Estimates from a network trained on simulations for real and hypothetical materials (not calculations)

| Compound | Space group | Functional | Shear modulus of elasticity [GPa] |
|---|---|---|---|
| orthorhombic HgLa$_2$ | Pnma, #62 | ML-r²SCAN | 15.2 |